Machine-learning estimates, not calculations

ML-predicted r2SCAN+rVV10 gives the cubic V(100)/cubic Mg3NF3(100) interface (remark: this method failed a lab check: work of separation) a work of separation of 2.61 J m⁻².